| Crystal | Symmetry | Case | Method | VBM depth below vacuum [eV] |
|---|---|---|---|---|
| magnesium indium chromium sulfide MgInCrS₄ | Imma | (121) facet | ML-r2SCAN+rVV10 | 5.82 |
| copper calcium oxide CuCa₉O₁₀ | C2/m | (113) facet | ML-r2SCAN+U+rVV10 | 4.09 |
| potassium cadmium bromide KCd₂Br₅ | P2₁/m | (10-1) facet | ML-r2SCAN+rVV10 | 6.80 |
| InHf₂P₃O₁₂ | R-3c | (10-10) facet | ML-r²SCAN | 6.55 |
| copper hafnium oxide Cu₂Hf₂O₅ | C2/c | (010) facet | ML-r²SCAN | 4.99 |
| barium magnesium oxide BaMg₂O₃ | Immm | (013) facet | ML-r²SCAN | 3.87 |
| BeCsGeSe₃ | P42₁2 | (100) facet | ML-r²SCAN | 4.71 |
| rubidium sodium protactinium telluride Rb₂NaPaTe₄ | Cm | (010) facet | ML-r2SCAN+rVV10 | 4.19 |
| C₂H₆NI₂ | P-1 | (001) facet | ML-r2SCAN+rVV10 | 5.52 |
| GaInZnGeN₄ | I-4 | (130) facet | ML-r²SCAN | 5.23 |
| CaO2 | Pa-3 | (110) surface | ML-r²SCAN | 4.15 |
| InVO4 | I41/amd | (100) surface | ML-r²SCAN | 8.08 |